Values estimated by a neural network.

We ran ML-r²SCAN+rVV10 with HSE06 band edges on TiAl(101) on CaO(110) (rock salt structure) and found that its Schottky barrier to the conduction band is 1.32 eV.
We ran ML-r²SCAN+rVV10 with HSE06 band edges on Ag(001) on Nb2O5(100) (B-type pentoxide structure) and found that its Schottky barrier to the conduction band is 0.27 eV.
When a CuAu (101)/Li3PO4 (110) stack is calculated with ML-r²SCAN+rVV10 with HSE06 band edges, the Schottky barrier to the conduction band is 5.02 eV.
When an Ir (111)/AlN (10−10) stack is calculated with ML-r²SCAN+rVV10 with HSE06 band edges, the Schottky barrier to the conduction band is 3.46 eV.